FrK2As (Fm-3m, No. 225) / ML-r2SCAN+rVV10 shifted to the HSE06 gap / ideal solar cell efficiency η (thickness L = 0.5 μm, direct absorption) 28 %
Ca2Sr2Sb3 (I422, No. 97) / ML-r2SCAN+rVV10 / valence-band separation Ev1 − Ev2 0.02 eV
Ba2GaGeN (P21/m), C on Ge's site, in the growth that favours it most / ML-r2SCAN+rVV10 with HSE06 band edges (remark: further charges may be stable) / formation energy at the VBM for charge state +1 3.2 eV
AgSrF3 (Pm-3m, No. 221) / ML-r2SCAN + SOC / spin splitting ΔCB 0 meV
NbNiLi2 (Pmmn, No. 59) / ML-DFT (r2SCAN) / cohesion energy 3.6 eV atom⁻¹
MgIr2Cu6 (C2/m, No. 12) / ML-DFT (r2SCAN) / hyperbolic window width 0.00 eV
Sr39LaCu15HgO64 (C2, No. 5) / ML-r2SCAN+U shifted to the HSE06 gap / estimated offset of the absorption onset above the band gap 0.07 eV
Ba3Y2Sc4O12 (R32, No. 155) / ML-r2SCAN + SOC / spin splitting ΔCB 0 meV
In3GaO6 (Ia-3, No. 206), F interstitial defect (F(i)) / ML-r2SCAN, against HSE06's band edges / depth of the deepest CTL from the closest band edge 1.1 eV
VNi4Ga (C2/m) / ML-DFT (r2SCAN) / reflectance at a wavelength of 650 nm 60 %
Tl3LiCr4O14 (P2/c, No. 13) / ML-DFT (r2SCAN) / estimated smallest direct band-gap energy Eg,dir 2.4 eV
Mn2RuRh (Cmmm) / ML-DFT (r2SCAN) / reflectance at the dip 57 %
La3Hf3CuAs2 (Pm, No. 6) / ML-DFT (r2SCAN) / plasma frequency along the direction where it is lowest 1.5 eV
La2RhPt3Sn2 (P4/mmm) / ML-DFT (r2SCAN) / atomic volume 22 Å³/atom
Sr7Cl2F12 (P-6) / ML-DFT (r2SCAN) / vibrational free energy F_vib at T = 200 K 20 meV per atom
LaCuOS (001)/LiH (100) interface / ML-r2SCAN+rVV10 with HSE06 band edges / band offset CBM(LaCuOS) − CBM(LiH) -0.1 eV